Estimates, from a fitted model

Table. ML-estimated fundamental band gap [eV].
HPbC<sub>2</sub>SeN<sub>3</sub>: 3.2
C2 S2 Sb2 Zn1: 1.8
Ba2InSbSe4.9O0.1: 2.0
Y6Cd6PdSe16: 1.5
Mg<sub>2</sub>Ge<sub>0.11</sub>Si<sub>0.89</sub>: 0.80
P<sub>0.2</sub>As<sub>0.8</sub>: 0.36
As<sub>1.8</sub>Bi<sub>0.192</sub>Cr<sub>0.048</sub>S<sub>2.96</sub>: 1.8
Br2 Mn1 O6: 2.6